Provenance: each value below was estimated by a machine-learned model emulating the named method, and none was calculated or measured. Some random noise has been added.

This section concerns LaSi2 on Ge(001) with an interstitial Na atom at the interface (remark: an idealized interface), whose segregation energy (minimum dopant energy over interface sites minus its energy within the semiconductor) in ML-predicted r2SCAN is -1.8 eV.
If you need the separation energy per unit area (after relaxation, impurity kept on the side that minimizes the energy) for the Ni(001)/CaF2(111) (fluorite structure) interface with P at 5.6 atoms per nm² (remark: not checked against measurements), ML-predicted r2SCAN gives 0.11 J/m2.
Our ML-predicted r2SCAN+rVV10 estimate of the relaxed adhesion energy (work per area to split the interface, minimized over which surface keeps the impurity) for the Ta(110)/TiAl-ended Ti3AlN(001) (antiperovskite structure) interface after the addition of an amount of F equivalent to 0.56 ML (remark: this method has passed no lab check, and failed one on pairs that react) is 1.6 J/m2.
For reference, the ML-predicted r2SCAN work of separation (relaxed, with the impurity staying on whichever surface gives the lower energy) for a film of RuAl(110) on TiC(001) (rock salt structure) with Cl at 0.83 monolayer coverage at the interface (remark: not checked against measurements) is 0.86 J/m².
If ML-predicted r2SCAN+rVV10 is used for Pt(111) on orthorhombic perovskite-type LaInO3(001) with 9.2e14 atoms/cm² of S trapped beneath the film (remark: this method failed a lab check: a work of adhesion's change between two substrates), the resulting separation energy per unit area (after relaxation, impurity kept on the side that minimizes the energy) is 0.75 J/m2.
Applied to interstitial Li at the junction of amorphous TaYO4 and Si(001) (remark: an idealized interface; a learned potential made the glass), ML-predicted r2SCAN gives the minimum segregation energy (interface minus semiconductor interior, at the most favourable site) as -2.07 eV.
Next is one Co atom in an interstitial position at the Pt5Ga3/Si(001) interface (remark: an idealized interface), where ML-predicted r2SCAN puts the interface segregation energy (referenced to the dopant inside the semiconductor, negative if the best interface site attracts it) at -1.20 eV.
We consider an extra Pt atom between lattice sites where CaGe2 (CaSi2 type) meets Si(111) (remark: an idealized interface), for which the ML-predicted r2SCAN dopant segregation energy is about -0.9 eV.
The ML-predicted HSE06 defect-pair binding energy for the first-neighbour pair formed by Pd at a site normally held by Ge and La substituting for Si in SiGe, ordered as zinc blende (the real alloy is random) (remark: all defects neutral) is 1.82 eV.
ML-predicted HSE06 predicts the complex binding energy (sum of the two neutral formation energies minus that of the neutral pair) for the Al_La substitutional defect in the first coordination shell of Cl substituting for O in La2O3 (P-3m1) to be 0.30 eV.
ML-predicted HSE06 predicts the defect binding energy (pair and separate parts all uncharged, positive means bound) for interstitial Pt next to a single Fe interstitial in α-Al2O3 to be 1.8 eV.
At the ML-predicted HSE06 level, the neutral binding energy (referenced to the two isolated neutral defects, positive if pairing is favoured) for the nearest-neighbour configuration of H substituting for Si and one Na atom in place of a host Ge atom in SiGe, ordered as zinc blende (the real alloy is random) is 2.55 eV.
The ML-predicted r2SCAN functional places the segregation energy for In occupying one Si site in the interfacial region of Hf2Ga/SiGe(001) (remark: an idealized interface) at -1.2 eV.
